Output of a DFT surrogate for materials that may not exist

the SrGa<sub>4</sub>O<sub>7</sub>(100)/HfSe<sub>3</sub>(001) interface was studied in ML-r2SCAN+rVV10 with HSE06 band edges, where its valence band step from the substrate to the film equals -1.1 eV.
Within ML-r²SCAN, Ga<sub>2</sub>CdSe<sub>2</sub>S<sub>2</sub> (space group C2, #5) is found to have an average electron effective mass of 0.20 m_e.
Within ML-r2SCAN+rVV10, Pt<sub>6</sub>Mg<sub>2</sub>B (space group Fm-3m, #225) is found to have a bulk modulus B<sub>0</sub> of 212 GPa.
Diffusion of interstitial Li in NbLi<sub>3</sub>O<sub>4</sub> (space group C2/c, #15) (ion charge: 1, path: the easiest) was studied in ML-r2SCAN on a learned potential's paths, where its E<sub>mig</sub> equals 0.4 eV.
Within ML-HSE06 with spin–orbit coupling, the SiSn (Sn content 9.375%)/Al<sub>0.8125</sub>Ga<sub>0.1875</sub>As<sub>0.875</sub>P<sub>0.125</sub> heterojunction on a (110) Ge substrate (remark: this method failed a lab check) is found to have a valence band step from the second layer to the first layer of 0.6 eV.
Within ML-r2SCAN+rVV10, GaIrBa (space group P4/nmm, #129) is found to have a predicted energy band gap of 0.0 eV.
Within ML-r²SCAN, a dilute Si solute in Mn (space group P4132) is found to have an enthalpy of solution from the pure element of -0.8 eV.
HfCe<sub>2</sub>Sr<sub>3</sub>P<sub>6</sub> (space group C2/m, #12) was studied in ML-r2SCAN+rVV10, where its bulk modulus B<sub>0</sub> equals 72 GPa.